Surrogate-model predictions

With ML-r²SCAN+rVV10, we obtain for Fm-3m Al(111) on Im-3m Ta(111) a work of separation of 4.32 J/m².
Calculations on Cmcm LaRh(010) on Pm-3m ScF3(110) with ML-r²SCAN+rVV10 (remark: this method failed a lab check: work of separation) yield a work of separation of 0.75 J/m².
With ML-r²SCAN+rVV10, we obtain for LaInO3(100) covered by V(110) (remark: this method failed a lab check: work of separation) a work of separation of 3.64 J/m².
Calculations on AgMg(110) deposited on B-terminated ScB2(11−21) with ML-r²SCAN+rVV10 (remark: this method has passed no lab check, and failed one on pairs that react) yield a work of separation of 2.45 J/m².
Calculations on V2GaC(0001) covered by Y2BiO2(103) with ML-r²SCAN+rVV10 yield a work of separation of 2.61 J/m².
Calculations on InVO4(010) covered by Zr(0001) with ML-r²SCAN+rVV10 (remark: this method failed a lab check: work of separation) yield a work of separation of 4.13 J/m².
With ML-r²SCAN+rVV10, we obtain for P41212 Ti5Si4(101) on Pnma TiB(001) a work of separation of 4.23 J/m².
Calculations on Ti2GaC(0001) covered by Pt3Si(10-1) with ML-r²SCAN+rVV10 yield a work of separation of 4.85 J/m².